# Neural-network predictions for real and hypothetical materials (not calculations)

ML-r2SCAN+rVV10 run on Pd5Te2H (P-1, triclinic) finished: E_f = -0.19 eV atom⁻¹
ML-HSE06 hybrid DFT run on FrKSc2O4 (Cmcm, orthorhombic) finished: predicted energy band gap = 4.59 eV